{"compound": "CaLa2(SeO4)4", "space_group": "C2/m", "system": "at 300 K", "method": "ML-r2SCAN meta-GGA", "lattice thermal diffusivity [mm²/s]": 0.61}
{"compound": "BiPtRhS3O11", "space_group": "P212121", "method": "ML-r2SCAN shifted to the HSE06 gap+SOC", "estimated E_onset − Eg [eV]": 0.085}
{"compound": "CoHfPdPt", "space_group": "P1", "method": "ML-r2SCAN meta-GGA", "ρλ along the worst axis [×10⁻¹⁶ Ω m²]": 31.0}
{"compound": "Sr2VO4F", "space_group": "Pbcm", "system": "at 300 K", "method": "ML-r2SCAN meta-GGA", "mode-heat-capacity-weighted average anharmonic linewidth as a percentage of frequency": 3.06}
{"compound": "NiBr2", "space_group": "C2/m", "method": "ML-r2SCAN+U+rVV10 shifted to the HSE06 gap", "double refraction for 589 nm light": 0.117}
{"compound": "C13H14N6Y3", "space_group": "P-1", "method": "ML-r2SCAN+rVV10", "atomic volume [A^3/atom]": 10.4}
{"compound": "La4NbC3", "space_group": "Cmmm", "method": "ML-r2SCAN meta-GGA", "Poisson ratio": 0.293}
{"compound": "MgTiNb6AlPd2Pt", "space_group": "Pmmm", "method": "ML-r2SCAN meta-GGA", "R(450 nm) [%]": 58.1}